Rough figures, taken from calculations and perturbed at random

When Sr on the Hf sublattice in the first coordination shell of the Sr_Hf substitutional defect in polar orthorhombic HfO2 (Pca21) is calculated with approximate HSE06, the transition level below conduction band (-2/-4) is 4.85 eV. We ran approximate HSE06 on F on O's site next to N on O's site in HfZrO4 (Pc) (an ordered alloy) and found that its charge transition level (-1/-2) below the conduction band minimum is 0.3 eV. We ran approximate HSE06 on a nearest-neighbor pair of Bi replacing a Si atom and an Au atom occupying a Si site in Si-I and found that its distance of the +1/0 level below the conduction band is 1.21 eV. We ran approximate HSE06 on the V_Si-H_i pair in 3C-SiC (remark: v_Si–H_i can rearrange into a lower defect) and found that its 0/-1 level below the conduction band minimum is 0.54 eV.